Surrogate-model predictions

Sn(100) in contact with KTaO3(110) by ML-estimated r2SCAN+rVV10 (remark: this method failed a lab check: a work of adhesion's change between two substrates) → W_sep 0.6 J/m2
Ca(111) on YF3(111) (β-YF3 structure) by ML-estimated r2SCAN+rVV10 (remark: this method failed a lab check: a work of adhesion's change between two substrates) → W_sep 0.9 J/m2
tetragonal Nb5Se4(100)/rhombohedral Sr2NI(0001) stack by ML-estimated r2SCAN+rVV10 (remark: this method failed a lab check: work of separation) → W_sep 0.5 J/m2
cubic LaNi2(110)/tetragonal CuInSe2(101) stack by ML-estimated r2SCAN+rVV10 (remark: this method failed a lab check: work of separation) → W_sep 2.3 J/m2
hexagonal NbAu2(11-20)/β′-NbRu(111) stack by ML-estimated r2SCAN+rVV10 → W_sep 4.3 J/m2
tetragonal HfH2(112)/trigonal La2O3(0001) stack by ML-estimated r2SCAN+rVV10 (remark: this method failed a lab check: work of separation) → W_sep 1.7 J/m2
hexagonal GaN(10-10)/hexagonal K3Bi(10-10) stack by ML-estimated r2SCAN+rVV10 → W_sep 0.9 J/m2
orthorhombic Nb2B3(010)/tetragonal CuBSe2(101) stack by ML-estimated r2SCAN+rVV10 (remark: this method failed a lab check: work of separation) → W_sep 2.8 J/m2
cubic Fe(110)/delafossite PtCoO2(01-12) stack by ML-estimated r2SCAN+rVV10 → W_sep 3.5 J/m2
orthorhombic ScSi(010)/bcc Mo(110) stack by ML-estimated r2SCAN+rVV10 → W_sep 3.3 J/m2
orthorhombic CuTe(001)/orthorhombic Pd7Se4(010) stack by ML-estimated r2SCAN+rVV10 → W_sep 1 J/m2
Sr(001) on Si3N4(10−10) (β-silicon nitride structure) by ML-estimated r2SCAN+rVV10 (remark: this method failed its lab check) → W_sep 1.4 J/m2